Surrogate-model predictions

Crystal & Symmetry & System & Method & Remark & Result \\
\hline
zinc-blende GaP & F-43m & complex of Si substituting for Ga and a Cl interstitial & ML-estimated HSE06 & - & binding energy (positive if they attract) (between neutral defects) 1.76 eV \\
baddeleyite (ZrO2) & - & Lu at a Zr site paired with an O interstitial & ML-HSE06 & - & binding energy (positive if they attract) (between neutral defects) 0.97 eV \\
alpha-quartz SiO2 & P3221 & Si vacancy next to an extra, interstitial F atom & ML-HSE06 & shallow levels aren't counted & ε(-3/-5) referenced to the valence band edge 6.27 eV \\
ceria (CeO2) & - & Fe at an interstitial site as a nearest neighbour of Ca on the Ce sublattice & ML-predicted HSE06 & - & binding energy evaluated at mid-gap 1.42 eV \\
baddeleyite-type HfO2 & - & complex of Fe replacing a Hf atom and Sn on the Hf site & surrogate HSE06 & shallow levels aren't counted & transition level above valence band (+2/+1) 0.06 eV \\
rutile SnO2 & P42/mnm & calcium substituting for tin next to a copper atom occupying a tin site & surrogate HSE06 & shallow levels aren't counted & ε(0/-1) − E_V 0.97 eV \\
LaAlO3 & - & interstitial Be atoms [+2], rhombohedral & ML-predicted r2SCAN & - & migration barrier 1.31 eV \\
AlN & P63mc & +3 state of Co interstitial, wurtzite & estimated r2SCAN & - & hopping barrier for long-range diffusion 2.81 eV \\
4H-SiC & - & nearest-neighbor pair of Se on the C site and substitutional Ge on the Si sublattice & ML-predicted HSE06 & - & binding energy (positive if they attract) (Ge_Si(0) + Se_C(0) → Ge_Si–Se_C(0)) -0.03 eV \\
ZnS & - & Ta_int^+1, zinc-blende & ML-estimated r2SCAN & - & rate-limiting migration barrier 1.18 eV \\
2H-MoS2 & P63/mmc & single F atom replacing S as a nearest neighbour of Si substituting for S & ML-predicted HSE06 & - & binding energy of the -1 complex 0.69 eV \\
orthorhombic YF3 & - & Ge atom at an interstitial site carrying total charge +4 & ML-r2SCAN & - & long-range migration barrier 1.92 eV \\
ZnSe & F-43m & Mn migration by the vacancy mechanism, zinc-blende, on Zn's site, paired with a vacancy of Zn, charge +1 & surrogate r2SCAN & - & migration barrier 1.72 eV \\
cubic BN & - & interstitial Co paired with the Be interstitial at nearest-neighbour distance & ML-HSE06 & - & binding energy of the complex formed via Be_i(0) + Co_i(+1) → Be_i–Co_i(+1) 1.43 eV \\
crystalline InGaZnO4, with Ga and Zn ordered in rows & - & complex of one Sb atom in place of a host Zn atom and W at a site normally held by In at nearest-neighbour separation & ML-predicted HSE06 & - & complex binding energy for total charge +1 -0.11 eV \\
bulk 2H-WS2 & - & Ti substituting for W beside N substituting for S & ML-HSE06 & shallow levels aren't counted & ε(-1/-2) above the valence band maximum 0.9 eV \\
SnO & P4/nmm & S on interstitial sites in the 0 charge state, tetragonal & ML-r2SCAN & - & migration barrier 0.83 eV \\
AlAs & - & Se in interstitial configuration carrying total charge +2, zinc-blende & ML-estimated r2SCAN & - & activation energy for migration 1.31 eV \\
silicon & - & Sb on the Si site paired with a Fe interstitial & ML-HSE06 & - & binding energy at E_F = the conduction band's bottom 0 eV \\
La2O3 & - & Ta(i), q = +5, hexagonal & estimated r2SCAN & - & long-range migration barrier 1.97 eV \\
MgO & Fm-3m & N-on-O substitution directly beside Sb substituting for Mg & ML-estimated HSE06 & shallow levels aren't counted & transition level for +1/0 relative to the VBM 3.82 eV \\
zinc-blende GaAs & - & Sn on Ga's site next to Y on Ga's site & surrogate HSE06 & - & binding energy (positive if they attract) (Sn_Ga(+1) + Y_Ga(0) → Sn_Ga–Y_Ga(+1)) -0.01 eV \\
wurtzite GaN & - & Mo atom occupying a Ga site next to Si on the Ga site & ML-predicted HSE06 & - & binding energy (positive if they attract) (Mo_Ga(+3) + Si_Ga(+1) → Mo_Ga–Si_Ga(+4)) -1.44 eV \\
alpha-Ge & - & chlorine interstitial beside silicon on the germanium site & ML-predicted HSE06 & - & binding energy (positive if they attract) (Si_Ge(0) + Cl_i(0) → Si_Ge–Cl_i(0)) 0.22 eV \\
HfZrO4 & Pc & N interstitial immediately neighbouring Ti on the Hf sublattice, an ordered alloy & surrogate HSE06 & - & binding energy (positive if they attract) (between neutral defects) 0.36 eV \\
zircon, ZrSiO4 & - & La_Si substitution paired with a vacancy on the Si site & ML-HSE06 & - & energy gain upon La_Si(-1) + v_Si(0) → La_Si–v_Si(-1) 1.71 eV \\
BAs & F-43m & Ta hopping via vacancies, zinc-blende, on B's site, paired with a vacancy of B, charge 0 & ML-r2SCAN & - & kinetic barrier to long-range diffusion 3.61 eV \\
HfSiO4 & I41/amd & single Te atom replacing O and Cl occupying one O site on neighbouring sites & estimated HSE06 & shallow levels aren't counted & +3/+2 level, VBM-referenced 1.57 eV \\
C-type Sc2O3 & - & substitutional strontium on the scandium sublattice next to a H_i interstitial & ML-HSE06 & shallow levels aren't counted & (+2/+1) level measured from the valence band maximum 0.35 eV \\
corundum (Al2O3) & - & nearest-neighbor pair of interstitial K and N replacing an O atom & ML-estimated HSE06 & - & defect-pair binding energy for N_O(+3) + K_i(+1) → N_O–K_i(+4) -0.84 eV \\
β-Si3N4 & - & nearest-neighbor pair of Se substituting for N and C on the N site & surrogate HSE06 & - & neutral complex dissociation energy 3.61 eV \\
quartz-type GeO2 & - & complex of substitutional Si on the O sublattice and a Cu atom at an interstitial site & ML-HSE06 & - & binding energy (positive if they attract) (Fermi level at the conduction band's bottom) 1.26 eV \\